# Approximate values from a learned model for real and hypothetical materials (not first-principles results)

## Ga2Mg2O5 in P2, #3, (100) slab, from the bulk band edges
ML-hybrid DFT (HSE06) results
valence band maximum below the vacuum level: 7.57 eV

## Ga2RhZr2 in C2/m, #12
ML-DFT (r2SCAN) results
modulus of elasticity in shear: 56 GPa

## AgZnAl6 in Amm2, (100) surface
ML-RPBE results
RPBE adsorption energy of O: -1.25 eV

## Al2Sc2BaSe7 in I4/mmm, #139
ML-DFT (r2SCAN) results
modulus of elasticity in shear: 29.1 GPa

## YSi6 in Pmm2, (001) surface
ML-RPBE results
RPBE adsorption energy of N: -0.49 eV

## Sr3SnOSe4 in Cmc21
ML-DFT (r2SCAN) results
hole effective mass mh*: 1.60 m0

## Pd4Mg5Ca in C2/m, #12
ML-DFT (PBEsol) results
estimated band-gap energy: 0.00 eV

## In (101)/orthorhombic perovskite-type LaGaO3 (100)
ML-r²SCAN+rVV10 results
remark: this method failed a lab check
ideal work of separation (W_sep): 0.78 J m-2

## crystalline Ti3Ba/a-HfO2
ML-DFT (r2SCAN) results
remark: a learned potential made the glass; this method failed a lab check
EWF: 3.32 eV

## In2NiSc in Cmcm, #63
ML-DFT (r2SCAN) results
formation energy: -0.43 eV/atom

## amorphous MoAlBP (atomic ratio Mo:Al:B:P = 25:19:33:23)
ML-DFT (r2SCAN) results
remark: a learned potential made the glass
mass density: 5.27 g/cc

## CuK2CsF8 in P2/m, #10
ML-DFT (r2SCAN) results
formation energy: -2.16 eV/atom

## GaAs0.3125Sb0.6875/In0.6875Al0.3125As0.125P0.875 on InAs(110)
ML-HSE06 with spin–orbit coupling results
remark: this method failed a lab check
Ec(In0.6875Al0.3125As0.125P0.875) - Ec(GaAs0.3125Sb0.6875): 0.01 eV

## Ga2AlAsTe3 in Cc, C on Al's site
ML-DD-RSH-CAM results
remark: further charges may be stable
trap level Et − Ev (0/+): 0.61 eV

## amorphous GeAsSe (atomic ratio Ge:As:Se = 22:45:33)
ML-r²SCAN+rVV10 results
remark: a learned potential made the glass
formation energy: -0.02 eV/atom

## Hf7ZrGa24C8N24 in Cm, #8
ML-DFT (r2SCAN) results
r2SCAN high-frequency relative permittivity: 6.81

## SiC (110) [F-43m] on top of orthorhombic ZrGeTe4 (010)
ML-r²SCAN+rVV10 with HSE06 band edges results
Ev(SiC) - Ev(ZrGeTe4): -1.42 eV

## Sr2MgMoO6 in P21/c
ML-hybrid DFT (HSE06) results
optical dielectric constant: 4.18

## Ni3Pt on amorphous ZrO2 with 2 O/nm² between them
ML-DFT (r2SCAN) results
remark: a learned potential made the glass; this method failed a lab check
EWF: 4.84 eV

## ZrPd in P4/nmm, Pd and Zr on each other's sites, charge: 0
ML-DFT (r2SCAN) results
total energy change on exchanging the positions of two nearby atoms: 2.14 eV

## amorphous Si86Ir14 oxide
ML-r²SCAN+rVV10 results
remark: a learned potential made the glass
formation energy: -2.79 eV/atom

## Ba3Sr2O5 in Amm2, #38, carriers: both
ML-HSE06 with spin-orbit coupling where it matters, over all directions results
average electron effective mass: 0.57 m0

## LiAlSiS4 in I-4, (110) surface
ML-DFT (r2SCAN) results
valence band maximum below the vacuum level: 6.65 eV

## β-Al0.75Ga1.25O3/β-Al1.5Ga0.5O3 on β-Al0.75In0.5Ga0.75O3(−201)
an ML model of a dielectric-dependent hybrid with spin–orbit coupling results
remark: this method failed a lab check
Ec(β-Al1.5Ga0.5O3) - Ec(β-Al0.75Ga1.25O3): 0.60 eV